Wherever a method is named below, the value is a machine-learned estimate of what it would give, not a calculation or measurement. Some random noise has been added.

We report the ML-r2SCAN relaxed work of separation for the Sn(100)/V-ended 211 MAX-type V2AlC(0001) boundary decorated with N at 13.1 atoms per nm² (remark: not checked against measurements) as about 1.2 J/m².
Using ML-HSE06, we find that the defect binding energy (pair and separate parts all uncharged, positive means bound) for Ga on a host lattice site directly beside Zr on the Ge sublattice in germanium is 0.20 eV.
Estimated interface segregation energy for an extra Cl atom between lattice sites at the LaPb3/Ge(001) interface (remark: an idealized interface) (ML-r2SCAN): -4.4 eV.
As for Hf at an interstitial site immediately neighbouring substitutional Ni in Si, the defect binding energy (pair and separate parts all uncharged, positive means bound) with ML-HSE06 comes out at about 2.1 eV.
Based on ML-r2SCAN, the segregation energy for an interface between Zr5Ge3 and SiGe(001) containing interstitial vanadium (remark: an idealized interface) is estimated at about -2.0 eV.
Within ML-HSE06, the pairwise binding energy for the Be-on-Si substitution and the Zr_i defect side by side in Si (remark: all defects neutral) comes to 2.4 eV.
